Machine-learning estimates, not calculations

β-Si3N4, nearest-neighbor pair of a sodium interstitial and a vacancy on the nitrogen site by ML-estimated HSE06 → binding energy with the Fermi level at mid-gap 1.86 eV
wurtzite ZnO, one Hf atom in place of a host Zn atom with the Cl-on-O substitution as its nearest neighbour by ML-estimated HSE06 → Fermi-level-dependent binding energy at the conduction band's bottom -1.31 eV
wurtzite GaN (P63mc), Mo_Ga-Be_i pair by ML-estimated HSE06 (remark: shallow levels aren't counted) → charge transition level (+4/+3) below the conduction band minimum 2.54 eV
GeO2, diffusing Mn interstitials carrying total charge +1, rutile by estimated HSE06 → migration barrier 0.7 eV
m-ZrO2, Ag-on-Zr substitution adjacent to an interstitial H atom by ML-predicted HSE06 → binding energy when E_F lies at the host's own trapped hole's level 0.21 eV
α-Al2O3, nearest-neighbor pair of an O interstitial and an extra, interstitial C atom by ML-predicted HSE06 → pair binding energy at total charge -4 -0.1 eV
baddeleyite-type HfO2, Br occupying one O site next to Mg substituting for Hf by ML-predicted HSE06 (remark: shallow levels aren't counted) → energy of the +1/-1 transition above the valence band top 1.48 eV
GaP (F-43m), Sn in interstitial configuration carrying total charge 0, zinc-blende by ML-estimated r2SCAN → activation energy for migration 0.89 eV
crystalline InGaZnO4, with Ga and Zn ordered in rows, Re-on-Zn substitution immediately neighbouring Sb at a site normally held by Ga by estimated HSE06 → binding energy associated with Re_Zn(+1) + Sb_Ga(+2) → Re_Zn–Sb_Ga(+3) -0.55 eV
zinc-blende InP (F-43m), substitutional K on the In sublattice next to a vacancy on the P site by ML-HSE06 → binding energy for E_F pinned at the conduction band's bottom 1.15 eV
orthorhombic Si2N2O, C on N's site next to Sc on Si's site by ML-estimated HSE06 → binding energy with pair and constituents neutral 0.4 eV
BAs (F-43m), Zr hopping via vacancies, zinc-blende, on B's site, paired with a vacancy of B, charge -2 by ML-r2SCAN → diffusion barrier 3.69 eV